NbSb (I41md) is associated with an ML-estimated elastic constant C33 of 236 GPa.